Estimated by a model fitted to DFT

Formula & Space group & Case & Method & Migration barrier [eV] \\
\hline
rutile SnO$_{2}$ & P4$_{2}$/mnm & Ga$_{\mathrm{i}}$ migration, q=+1 & ML-HSE06 & 0.43 \\